Compound, Method, Interface energy per unit area [J/m^2]
Zr5Pb3 contact to InAlP2(110), ML-r2SCAN, -0.45
Pd2B contact to CdS(000-1), ML-r2SCAN, 0.77
Cu2As contact to AlN(10-10), ML-r2SCAN, 1.82
LaSn3 contact to 4H-SiC(0001), ML-r2SCAN, 1.43